Surrogate-model predictions

1. Cd(0001) on rock salt-type NbN(001): ML-estimated r2SCAN+rVV10 (remark: this method has passed no lab check, and failed one on pairs that react) work of separation 1.1 J/m²
2. Ru$_{7}$B$_{3}$(10$\bar{1}$0)/hexagonal CdSe(11$\bar{2}$0) stack: ML-estimated r2SCAN+rVV10 (remark: this method failed a lab check: work of separation) work of separation 1.8 J/m²
3. Cu(111)/HfW$_{2}$(100) stack: ML-estimated r2SCAN+rVV10 work of separation 3.8 J/m²
4. ScB$_{2}$(11$\bar{2}$0)/SiO$_{2}$(001) (I$\bar{4}$2d) stack: ML-estimated r2SCAN+rVV10 (remark: this method failed a lab check: work of separation) work of separation 2.7 J/m²